Rough figures, taken from calculations and perturbed at random.

In approximate r²SCAN+rVV10 with HSE06 band edges, the hole barrier from the lower sheet into the upper associated with a MoTeSe/ZrS2 heterobilayer (remark: this method failed a lab check: barrier for holes) is -1.1 eV.
With exchange and correlation described by approximate r²SCAN+rVV10 with HSE06 band edges, the hole barrier from the lower sheet into the upper for Ca(OH)2 on Bi2Te2S (remark: this method failed a lab check: barrier for holes) is about 0.58 eV.
The approximate r²SCAN+rVV10 with HSE06 band edges value of the hole barrier from the lower sheet into the upper for a MoxW1−xTe2 (x = 0.25)/PtS2 heterobilayer (remark: this method failed a lab check: barrier for holes) is about -1.83 eV.
The approximate r²SCAN+rVV10 with HSE06 band edges data give the hole barrier from the lower sheet into the upper for a CdCl2/In2Se3-tet heterobilayer (remark: this method failed a lab check: barrier for holes) as 3.97 eV.
The approximate r²SCAN+rVV10 with HSE06 band edges hole barrier from the lower sheet into the upper for MoSeS on HfSe2 (remark: this method failed a lab check: barrier for holes) is about 0.1 eV.
At the approximate r²SCAN+rVV10 with HSE06 band edges level, the hole barrier from the lower sheet into the upper for a PtSSe/PtTeSe heterobilayer (remark: this method failed a lab check: barrier for holes) is 0.49 eV.
[approximate r²SCAN+rVV10 with HSE06 band edges] The hole barrier from the lower sheet into the upper for PtTe2 on HfSeS (remark: unreliable, as it has next to no gap; this method failed a lab check: barrier for holes) is -1.22 eV.
Modelling a MoS2/PdSe2 heterobilayer (remark: this method failed a lab check: barrier for holes) with approximate r²SCAN+rVV10 with HSE06 band edges, one finds that the hole barrier from the lower sheet into the upper is about 0.0 eV.
The approximate r²SCAN+rVV10 with HSE06 band edges data give the hole barrier from the lower sheet into the upper for arsenene on InSe (remark: this method failed a lab check: barrier for holes) as -0.78 eV.
Result for ZrSeS on HfSe2 (remark: this method failed a lab check: barrier for holes), approximate r²SCAN+rVV10 with HSE06 band edges level, hole barrier from the lower sheet into the upper: 0.44 eV.
The approximate r²SCAN+rVV10 with HSE06 band edges hole barrier from the lower sheet into the upper for a SnSe/SnS heterobilayer (remark: this method failed a lab check: barrier for holes) is -0.67 eV.
For a PbI2/PtSe2 heterobilayer (remark: this method failed a lab check: barrier for holes), the approximate r²SCAN+rVV10 with HSE06 band edges hole barrier from the lower sheet into the upper is about 1.2 eV.
For a PtSeTe/HfSSe heterobilayer (remark: unreliable, as it has next to no gap; this method failed a lab check: barrier for holes), the approximate r²SCAN+rVV10 with HSE06 band edges hole barrier from the lower sheet into the upper is about -1.06 eV.
Within approximate r²SCAN+rVV10 with HSE06 band edges, the hole barrier from the lower sheet into the upper for a WTeS/MoS2 heterobilayer (remark: this method failed a lab check: barrier for holes) comes to -0.7 eV.
In approximate r²SCAN+rVV10 with HSE06 band edges, the hole barrier from the lower sheet into the upper associated with a WSeTe/MoSSe heterobilayer (remark: this method failed a lab check: barrier for holes) is about -0.9 eV.
